Values estimated by a neural network for possibly hypothetical materials (not first-principles results)

compound, space group, system, method, remark, result
Mo10Ge6Si(10-11) surface, "P-31m, No. 162", -, ML-DFT-r2SCAN, -, surface energy σ 1.76 J m⁻²
amorphous Ge75Si25 oxide, -, -, ML-r2SCAN+rVV10, a learned potential made the glass, energy of formation -2.03 eV per atom
MgBe3Se3S(210) surface, "Pm, No. 6", -, ML-DFT-r2SCAN, -, surface energy σ 0.49 J m⁻²
Cs2Rb4Mg2CdTe12, "Pnnm, No. 58", -, ML-r2SCAN+rVV10, -, "isotope-pure κph at T = 300 K, averaged over directions (BTE, r2SCAN) 0.38 W/m-K"
S solute in Cu at 500 K, -, -, ML-DFT-r2SCAN, -, ΔG_seg at grain boundaries -1.00 eV
Cu2B2Se3S, "Pnnm, No. 58", -, ML-r2SCAN+rVV10, -, "isotope-pure κph at T = 300 K, averaged over directions (BTE, r2SCAN) 4.8 W/m-K"
Cd2PaVO6, "R3, No. 146", -, ML-DFT-r2SCAN, -, ΔEf -2.46 eV per atom
InPdNiV, Pmmm, -, ML-DFT-r2SCAN, -, ħω_p 3.03 eV
La2AuInTe5, "Cmc21, No. 36", -, ML-r2SCAN+rVV10, -, G 22.5 GPa
ZrTiV4O8, "Pnma, No. 62", -, ML-r2SCAN+U and HSE06, -, static k value 13.9
"amorphous Si–Li–Al–O (22.4 at.% Si, 11.2 at.% Li, 6.4 at.% Al and 60 at.% O)", -, -, ML-DFT-r2SCAN, a learned potential made the glass, estimated Eg including tail states 4.47 eV
Cu, -, dilute-limit Sr incorporation, ML-DFT-r2SCAN, -, impurity solution energy relative to its pure element 2.96 eV
Ca3Ga2Fe6Ge4, Pnnn, -, ML-DFT-r2SCAN, -, ħω_p 1.62 eV
monolayer WSSe (Se side down) on Sb(01-12), -, -, ML-r2SCAN+rVV10 with HSE06 band edges, this method failed a lab check, n-type Schottky barrier 0.94 eV
CrHfSbO6, "I4/mcm, No. 140", -, "ML-HSE06, on the structure from r2SCAN+U", -, high-frequency dielectric constant (HSE06) 4.43
C18H16Br2O6, "P-1, No. 2", -, ML-r2SCAN+rVV10, -, electron band mass 5.2 m_e